Neural-network predictions for materials that may not exist (not simulated directly).

When Ca4Au3Ba (I4/mcm) is calculated with ML-r2SCAN, the reflectance at a wavelength of 450 nm is 58.5 %.
We ran ML-r²SCAN+rVV10 on FCr6Te8 (R-3, #148) and found that its reflectance at a wavelength of 450 nm is 38.0 %.
We ran ML-r2SCAN on Sc2V3Pt9Au (P-3, #147) and found that its reflectance at a wavelength of 450 nm is 57.4 %.
We ran ML-r2SCAN on Na9Sr5Si (R3m, #160) and found that its reflectance at a wavelength of 450 nm is 57.0 %.